Surrogate-model predictions

ML-predicted HSE06 predicts that the complex formed by a Sn dopant on an Al site and an Y dopant on an Al site (Sn_Al–Y_Al) in sapphire (Al2O3) (remark: shallow levels aren't counted) has a charge-state transition level (−/2−) referenced to the VBM of 8.04 eV.
ML-HSE06 gives the complex formed by a Ca dopant on a Ga site and a Mg dopant on a Ga site (Ca_Ga–Mg_Ga) in monoclinic Ga2O3 (remark: shallow levels aren't counted) a charge-state transition level (+/0) referenced to the VBM of 0.62 eV.